We used a machine-learned model to estimate what the named method would give for every value below; these are not calculations or measurements. Some random noise has been added.

Method: ML-predicted DFT (r2SCAN); property: interfacial work of separation (both surfaces relaxed, impurity retained by the one that binds it more strongly); structure: the Au (111)/TaSi₂ (101̄1) junction incorporating an amount of sulfur equivalent to 0.33 ML (remark: not checked against measurements); value: 0.4 J/m².
For the Pd (111)/S-terminated Ti₂SC (0001) boundary decorated with an amount of fluorine equivalent to 0.11 ML (remark: this method has passed no lab check, and failed one on pairs that react), the interfacial work of separation at the ML-predicted r2SCAN+rVV10 level of theory is 1.3 J/m².
Evaluating the relaxed adhesion energy (work per area to split the interface, minimized over which surface keeps the impurity) for a film of Ag (001) on W₂C (111) with carbon at a dose of 1.4e15 cm^-2 at the interface (remark: this method has passed no lab check, and failed one on pairs that react) with ML-predicted r2SCAN+rVV10 gives 1.5 J/m².
Result for CoAl (110) on C54-structured TiSi₂ (001) with a sheet density of 1.1e15 nitrogen atoms per cm² where the two meet (remark: not checked against measurements), ML-predicted DFT (r2SCAN) level, relaxed separation work (lower of the values for leaving the impurity on the film or on the substrate): 1.86 J/m².
Result for the interface between Sn (100) and MoN (0001) containing 2.6 atoms of oxygen per square nanometre (remark: not checked against measurements), ML-predicted DFT (r2SCAN) level, separation energy per unit area (after relaxation, impurity kept on the side that minimizes the energy): 1.0 J/m².
Note that the ML-predicted r2SCAN+rVV10 interfacial work of separation (both surfaces relaxed, impurity retained by the one that binds it more strongly) for ZnO (101̄0) covered first with an amount of oxygen equivalent to 0.42 ML and then with In (101) (remark: this method failed a lab check: a work of adhesion's change between two substrates) is 1.6 J/m².
For a system consisting of the Ag (111)/TiN (001) stack with 5.1 carbon atoms per square nanometre between the layers (remark: this method has passed no lab check, and failed one on pairs that react), the ML-predicted r2SCAN+rVV10 interfacial work of separation is 1.6 J/m².
For a system consisting of Cu (001) bonded to V-terminated V₂AlC (0001) with an amount of carbon equivalent to 1/4 ML in between (remark: this method has passed no lab check, and failed one on pairs that react), the ML-predicted r2SCAN+rVV10 work of separation (relaxed, with the impurity staying on whichever surface gives the lower energy) is 4.4 J/m².
System: the NiAl (110)/Ta₂C (011̄2) boundary decorated with boron at a coverage of 0.58 ML (remark: not checked against measurements); functional: ML-predicted DFT (r2SCAN); impurity-modified work of separation: 3.24 J/m².
This section concerns the Cr (110)/NbO (110) stack with 8.0 sulfur atoms per square nanometre between the layers (remark: this method has passed no lab check, and failed one on pairs that react), whose separation energy per unit area (after relaxation, impurity kept on the side that minimizes the energy) in ML-predicted r2SCAN+rVV10 is about 1.80 J/m².
ML-predicted DFT (r2SCAN) | Sn (100) deposited over sulfur at 1/2 monolayer coverage on Ni₂B (101) (remark: not checked against measurements) | relaxed work of separation | 0.5 J/m²
As for the Al₃Sc (111)/IrO₂ (100) interface after the addition of 1.1e15 atoms/cm² of fluorine (remark: not checked against measurements), the relaxed separation work with ML-predicted DFT (r2SCAN) comes out at about 4.66 J/m².
With exchange and correlation described by ML-predicted DFT (r2SCAN), the relaxed work of separation (impurity left on the energetically preferred surface) for Os (0001) bonded to RuSi (110) with oxygen at 14.3 atoms per nm² in between (remark: not checked against measurements) is about 1.0 J/m².
Estimated relaxed adhesion energy (work per area to split the interface, minimized over which surface keeps the impurity) for an overlayer of Sb (0001) on B-terminated ScB₂ (112̄1) with 4.8 atoms of hydrogen per square nanometre at the buried interface (remark: this method has passed no lab check, and failed one on pairs that react) (ML-predicted r2SCAN+rVV10): about 0.71 J/m².
Method: ML-predicted r2SCAN+rVV10; property: relaxed separation work; structure: Pd (001)/MgO (110) with 0.75 ML of nitrogen between film and substrate (remark: this method failed a lab check: a work of adhesion's change between two substrates); value: 0.2 J/m².
If ML-predicted DFT (r2SCAN) is used for the Sn (100)-on-GaN (101̄0) interface carrying 1 ML of phosphorus (remark: not checked against measurements), the resulting relaxed work of separation (impurity left on the energetically preferred surface) is 0.5 J/m².
At the ML-predicted r2SCAN+rVV10 level, the separation energy per unit area (after relaxation, impurity kept on the side that minimizes the energy) for a layer of Cu (111) on a substrate of Sr-terminated SrMoO₃ (001) with carbon at 0.67 monolayer coverage sandwiched between them (remark: this method has passed no lab check, and failed one on pairs that react) is 1.5 J/m².
The ML-predicted r2SCAN+rVV10 work of separation for the Pd (111)/Hf-terminated SrHfO₃ (101) boundary decorated with 2.3e14 carbon atoms per square centimetre (remark: this method failed a lab check: a work of adhesion's change between two substrates) is 1.54 J/m².
